| Crystal | Space group | Method | CIELAB lightness |
|---|---|---|---|
| Ca5YTe6 | C2/m | ML-r²SCAN+rVV10 | 49.8 |
| Heusler MnAlRh2 | - | ML-DFT (r2SCAN) | 76.4 |
| Fe4Rh5Ag | P4/mmm | ML-DFT (r2SCAN) | 81.5 |
| RhZn2Al | Cmcm | ML-DFT (r2SCAN) | 75.3 |
| Ca7Hf3Ga14Co2Sn14 | P-3m1 | ML-DFT (r2SCAN) | 80.6 |
| MoRhPt | Imm2 | ML-DFT (r2SCAN) | 85.3 |
| LaCuSn | P6_3/mmc | ML-DFT (r2SCAN) | 70.2 |
| Sc4GeB | P4/mcc | ML-DFT (r2SCAN) | 73.2 |
| Zr3Au2PdZn3 | P-62m | ML-DFT (r2SCAN) | 81.1 |
| Y2NiSn2 | C2/m | ML-DFT (r2SCAN) | 73.0 |
| Ti2Sb3Ta4 | P-3m1 | ML-DFT (r2SCAN) | 76.7 |
| In4Co2Cu6Si3Pd3 | P-1 | ML-DFT (r2SCAN) | 80.6 |
| ZrMn2Ge2 | I4/mmm | ML-DFT (r2SCAN) | 75.7 |
| U2OsZr3 | P6_3/mmc | ML-DFT (r2SCAN) | 81.7 |
| BaCo2B2C | I4/mmm | ML-DFT (r2SCAN) | 76.7 |
| Mg2GaZn2 | Ibam | ML-DFT (r2SCAN) | 90.7 |
| Eu2Pt3Al5 | Ibam | ML-DFT (r2SCAN) | 76.6 |
| HfZn | Pm-3m | ML-DFT (r2SCAN) | 80.3 |
| ZrTeB2 | Imm2 | ML-DFT (r2SCAN) | 70.5 |
| Ce4NiIn3 | P4/mmm | ML-DFT (r2SCAN) | 78.5 |
| ScRh2B3 | Cmcm | ML-DFT (r2SCAN) | 76.4 |
| CaAl2 | Fd-3m | ML-DFT (r2SCAN) | 79.6 |
| YPSi | P6_3/mmc | ML-DFT (r2SCAN) | 75.3 |
| Fe2PdAl | Pmmm | ML-DFT (r2SCAN) | 79.5 |
| Cr6Ti2Te3O | C2/m | ML-DFT (r2SCAN) | 72.5 |
| Ti4InGeC2 | P-6m2 | ML-DFT (r2SCAN) | 75.6 |
| Y6CaTe5 | C2/m | ML-r²SCAN+rVV10 | 62.8 |
| YTa5Zn4Mo | I4/mmm | ML-DFT (r2SCAN) | 79.1 |
| Ta14Mn4Fe35Si17 | C2 | ML-DFT (r2SCAN) | 77.6 |
| Ti2IrPt2Rh3 | Immm | ML-DFT (r2SCAN) | 84.3 |
| Zr3Te4 | P6_3/m | ML-r²SCAN+rVV10 | 63.6 |
| OsIrZnGe | F-43m | ML-DFT (r2SCAN) | 71.2 |